Approximate values: calculated results with some random noise added.

Checked the approximate HSE06 ΔE_seg (bulk Si → interface) for C in place of Ge or Si at the interface of Si0.5Ge0.5 on Si(111) (1.95×10¹⁴ per cm²) (remark: the alloy is an ordered stand-in) and got -0.13 eV.
Estimated ΔE_seg (bulk Si → interface) for Na as an interstitial at the interface of Si0.5Ge0.5 on Si(110) (1.19×10¹⁴ per cm²) (remark: the alloy is an ordered stand-in) (approximate HSE06): about -0.3 eV.
[approximate HSE06] The ΔE_seg (bulk Ge → interface) for the Ge/Si₀.₂₅Ge₀.₇₅(001) heterojunction with Cu incorporated interstitially at the interface (incorporated dose: 1.59x10^14 at/cm2) (remark: another sort of site lies lower; the alloy is an ordered stand-in) is -0.13 eV.
The ΔE_seg (bulk Si → interface) that approximate r2SCAN assigns to Na as an interstitial at the interface of Ge on Si(001) (1.69×10¹⁴ per cm²) is -0.29 eV.
The table lists the approximate r2SCAN E(solute at interface) − E(solute in bulk In₀.₅Ga₀.₅As) for tin substituted for gallium or indium at the interface between In₀.₅Ga₀.₅As and the InP(001) substrate (incorporated dose: 0.72x10^14 at/cm2) as 0.09 eV.
The approximate HSE06 ΔE_seg (bulk Ge → interface) for P substituting for Ge or Si at the Ge/Si(110) heterointerface (incorporated dose: 1.59x10^14 at/cm2) is about 0.03 eV.
For Be substituting for Ge or Si at the Ge/Si(110) heterointerface (incorporated dose: 1.59x10^14 at/cm2), the ΔE_seg (bulk Si → interface) expected from approximate r2SCAN is -1.2 eV.
When oxygen occupying the arsenic site at the boundary between the Al₀.₂₅Ga₀.₇₅As layer and the underlying GaAs(001) (incorporated dose: 1.56x10^14 at/cm2) is treated with approximate HSE06, the E(solute at interface) − E(solute in bulk Al₀.₂₅Ga₀.₇₅As) is -0.02 eV.
Evaluating the E(solute at interface) − E(solute in bulk GaAs) for tin substituted for aluminum or gallium at the interface between AlAs and the GaAs(001) substrate (incorporated dose: 1.56x10^14 at/cm2) with approximate HSE06 gives 0.01 eV.
In the case of Sb substituting for Ge or Si at the Si₀.₇₅Ge₀.₂₅/Si(110) heterointerface (incorporated dose: 1.19x10^14 at/cm2) (remark: the alloy is an ordered stand-in), the E(solute at interface) − E(solute in bulk Si₀.₇₅Ge₀.₂₅) from approximate r2SCAN is about 0.0 eV.
For the E(solute at interface) − E(solute in bulk Si₀.₅Ge₀.₅) of S substituting for Ge or Si at the Si₀.₅Ge₀.₅/Si(001) heterointerface (incorporated dose: 0.84x10^14 at/cm2) (remark: the alloy is an ordered stand-in), approximate r2SCAN yields about 0.0 eV.
Approximate r2SCAN E(solute at interface) − E(solute in bulk AlN) for indium substituted for aluminum or gallium at the interface between AlN and the GaN(0001) substrate (incorporated dose: 0.71x10^14 at/cm2): about -0.02 eV.
Method: approximate r2SCAN; property: E(solute at interface) − E(solute in bulk GaAs); structure: antimony substituted for arsenic or phosphorus at the interface between In₀.₅Ga₀.₅P and the GaAs(001) substrate (incorporated dose: 0.78x10^14 at/cm2); value: 0.02 eV.
Q: What is the approximate HSE06 E(solute at interface) − E(solute in bulk AlAs) for manganese substituted for aluminum or gallium at the interface between AlAs and the GaAs(001) substrate (incorporated dose: 1.56x10^14 at/cm2)? A: -0.13 eV.
Result for Sn substituting for Ge or Si at the Si₀.₅Ge₀.₅/Si(111) heterointerface (incorporated dose: 1.95x10^14 at/cm2) (remark: the alloy is an ordered stand-in), approximate r2SCAN level, E(solute at interface) − E(solute in bulk Si₀.₅Ge₀.₅): about -0.03 eV.
As for B substituting for Ge or Si at the Si₀.₇₅Ge₀.₂₅/Si(001) heterointerface (incorporated dose: 1.69x10^14 at/cm2) (remark: the alloy is an ordered stand-in), the ΔE_seg (bulk Si → interface) with approximate HSE06 comes out at -0.05 eV.
